Predictions of a model fitted to DFT (not simulated directly)

ordered Al0.5In0.5IrSe3 (R-3), neutral In vacancy, In-rich limit by ML-r²SCAN => formation energy 2.24 eV